Machine-learning estimates, not calculations

| crystal | theory | remark | ideal work of separation [J/m^2] |
|---|---|---|---|
| Ba (110) coating on CaTiO₃ (100) (orthorhombic perovskite type) | ML-r2SCAN+rVV10 | this method failed a lab check: a work of adhesion's change between two substrates | 1.03 |
| Pm-3m ThTe(110) on Pm-3m YMg(110) | ML-r2SCAN+rVV10 | - | 1.83 |
| MoO₂ (100) (P4₂/mnm)/YB₄ (110) (P4/mbm) interface | ML-r2SCAN+rVV10 | - | 2.5 |
| Al(111) on LiCl(001) (rock salt structure) | ML-r2SCAN+rVV10 | this method failed a lab check: a work of adhesion's change between two substrates | 0.25 |
| Pt₃Si (110) (C2/m)/NbTe₂ (201̄) (C2/m) interface | ML-r2SCAN+rVV10 | - | 1.27 |
| WSi₂ (001) (I4/mmm)/Lu (101̄0) (P6₃/mmc) interface | ML-r2SCAN+rVV10 | - | 3.57 |
| Ti₂C (110) (Fd3̄m)/KAuO₂ (010) (Pmmm) interface | ML-r2SCAN+rVV10 | this method failed a lab check: work of separation | 1.67 |
| Fm-3m ScB12(110) on Fm-3m Mg2Si(110) | ML-r2SCAN+rVV10 | this method failed a lab check: work of separation | 2.48 |